# Estimates from a network trained on simulations for possibly hypothetical materials

Cd3Te2Se [Cc], As on Te's site by ML-hybrid DFT (HSE06) (remark: further charges may be stable) => (−1/0) CTL above the VBM 0.24 eV
Cu₂BaO₂ [I4₁/amd, No. 141], barium-site potassium (K_Ba) by ML-r²SCAN with HSE06 band edges (remark: further charges may be stable) => (−1/0) CTL above the VBM 0.20 eV
ordered Cd₀.₅Zn₀.₅S₂ [P2₁/c, No. 14], antisite cadmium on the sulfur sublattice (Cd_S) by ML-r²SCAN with HSE06 band edges (remark: further charges may be stable) => (−1/0) CTL above the VBM 1.61 eV
hafnium disulphide [R-3m, No. 166], hafnium-site sodium (Na_Hf) by ML-r²SCAN+rVV10 with HSE06 band edges (remark: further charges may be stable) => (−1/0) CTL above the VBM 0.29 eV
LuAgSrS₃ [P2₁/m, No. 11], antisite silver on the strontium sublattice (Ag_Sr) by ML-r²SCAN with HSE06 band edges (remark: further charges may be stable) => (−1/0) CTL above the VBM 0.11 eV
Bi₄Mg₅Ba [P-3m1, No. 164], magnesium-site lithium (Li_Mg) by ML-hybrid DFT (HSE06) (remark: further charges may be stable) => (−1/0) CTL above the VBM 0.00 eV
GaCd₂AgTe₄ [I-42m, No. 121], silver vacancy (V_Ag) by ML-hybrid DFT (HSE06) (remark: further charges may be stable) => (−1/0) CTL above the VBM 0.03 eV
Nb₂SiTe₄ [P2₁/c, No. 14], tellurium-site fluorine (F_Te) by ML-r²SCAN+rVV10 with HSE06 band edges (remark: further charges may be stable) => (−1/0) CTL above the VBM 0.25 eV
y-yttrium pyrosilicate, silicon-site boron (B_Si) by ML-r²SCAN with HSE06 band edges (remark: further charges may be stable) => (−1/0) CTL above the VBM 1.71 eV
AgSiF₅ [C2/c, No. 15], fluorine vacancy (V_F) by ML-hybrid DFT (HSE06) (remark: further charges may be stable) => (−1/0) CTL above the VBM 3.54 eV
TiGaBa₃N₄ [C2, No. 5], antisite titanium on the barium sublattice (Ti_Ba) by ML-r²SCAN with HSE06 band edges (remark: further charges may be stable) => (−1/0) CTL above the VBM 1.30 eV
magnesium phosphide [Ia-3, No. 206], magnesium-site copper (Cu_Mg) by ML-hybrid DFT (HSE06) (remark: further charges may be stable) => (−1/0) CTL above the VBM 0.71 eV
Ba₂B₄Se₁₃ [P2₁/c, No. 14], selenium-site carbon (C_Se) by ML-r²SCAN with HSE06 band edges (remark: further charges may be stable) => (−1/0) CTL above the VBM 1.30 eV
CaAgAs [P63mc], As vacancy by ML-hybrid DFT (HSE06) (remark: further charges may be stable) => (−1/0) CTL above the VBM 0.34 eV
chalcopyrite SnMgP₂, tin-site antimony (Sb_Sn) by ML-hybrid DFT (HSE06) (remark: further charges may be stable) => (−1/0) CTL above the VBM 1.91 eV
C₇H₅Cl₂O₂Re [P2₁/m, No. 11], chlorine-site sulfur (S_Cl) by ML-r²SCAN with HSE06 band edges (remark: further charges may be stable) => (−1/0) CTL above the VBM 1.98 eV
ordered Ga₀.₈Al₀.₂Sb [R3m, No. 160], gallium-site magnesium (Mg_Ga) by ML-r²SCAN+rVV10 with HSE06 band edges (remark: further charges may be stable) => (−1/0) CTL above the VBM 0.01 eV
ordered Cd₀.₂Zn₀.₈Se [I-4m2, No. 119], cadmium-site lithium (Li_Cd) by ML-hybrid DFT (HSE06) (remark: further charges may be stable) => (−1/0) CTL above the VBM 0.09 eV
C₁₅H₁₂AuNO₂ [P-1, No. 2], gold vacancy (V_Au) by ML-r²SCAN+rVV10 with HSE06 band edges (remark: further charges may be stable) => (−1/0) CTL above the VBM 1.82 eV
AgTmBaSe₈S [P-1, No. 2], selenium-site nitrogen (N_Se) by ML-DD-RSH-CAM (remark: further charges may be stable; 4f levels left out) => (−1/0) CTL above the VBM 0.83 eV
Rb4CrSe4 [P42/nmc], Cr vacancy by ML-hybrid DFT (HSE06) (remark: further charges may be stable) => (−1/0) CTL above the VBM 1.45 eV
InZn₂CuS₄ [I-42m, No. 121], copper vacancy (V_Cu) by ML-hybrid DFT (HSE06) (remark: further charges may be stable) => (−1/0) CTL above the VBM 0.10 eV
ordered Hf₀.₈₇₅Zr₀.₁₂₅O₂ [P1, No. 1], hafnium-site aluminum (Al_Hf) by ML-hybrid DFT (HSE06) (remark: further charges may be stable) => (−1/0) CTL above the VBM 0.87 eV
ordered Ge₀.₁₂₅Si₀.₈₇₅ [P-43m, No. 215], germanium-site indium (In_Ge) by ML-hybrid DFT (HSE06) (remark: further charges may be stable) => (−1/0) CTL above the VBM 0.05 eV